Surrogate-model predictions

Q: What does ML-estimated r2SCAN+rVV10 give for the Sc-ended aluminium diboride-type ScB2(0001)/Hf(0001) interface (remark: this method has passed no lab check, and failed one on pairs that react)?
A: The work of separation (WoS) is 3.16 J m-2.

Task: estimate the ML-estimated r2SCAN+rVV10 result for P6/mmm LaGa2(10-11) on Fm-3m Pt(110).
Answer: work of interfacial separation 4.37 J m-2

Task: estimate the ML-estimated r2SCAN+rVV10 result for TaN(11-20) [P-62m] deposited on chalcopyrite AgAlTe2(110) (remark: this method failed a lab check: work of separation).
Answer: work of interfacial separation 0.87 J m-2

Task: estimate the ML-estimated r2SCAN+rVV10 result for cubic BaF2(110) deposited on monoclinic Zn2V2O7(110).
Answer: work of interfacial separation 0.59 J m-2

Q: What does ML-estimated r2SCAN+rVV10 give for hexagonal HfB2(10-11) deposited on hexagonal Zr(10-11)?
A: The work of interfacial separation is 4.17 J m-2.

Task: estimate the ML-estimated r2SCAN+rVV10 result for tetragonal SrGa4(112) deposited on rock-salt NdS(100).
Answer: work of interfacial separation 1.06 J m-2

Q: What does ML-estimated r2SCAN+rVV10 give for cubic Pd3Sn(111) deposited on rhombohedral InF3(11-20) (remark: this method failed a lab check: work of separation)?
A: The work of interfacial separation is 0.59 J m-2.

Task: estimate the ML-estimated r2SCAN+rVV10 result for tetragonal Ti5Te4(110) deposited on orthorhombic Ni2Ge(100).
Answer: work of interfacial separation 1.66 J m-2

Task: estimate the ML-estimated r2SCAN+rVV10 result for α-Pt2Si(101) deposited on monoclinic Bi2Se3O10(100) (remark: this method failed a lab check: work of separation).
Answer: work of interfacial separation 0.56 J m-2

Q: What does ML-estimated r2SCAN+rVV10 give for cubic TaIr3(111) deposited on rhombohedral MgB9N(0001) (remark: this method failed a lab check: work of separation)?
A: The work of interfacial separation is 5.47 J m-2.

Task: estimate the ML-estimated r2SCAN+rVV10 result for I-42d SiO2(110) on Pa-3 MgTe2(100).
Answer: work of interfacial separation 1.44 J m-2

Task: estimate the ML-estimated r2SCAN+rVV10 result for CsCl-type NdCd(110) deposited on bcc W(111).
Answer: work of interfacial separation 3.26 J m-2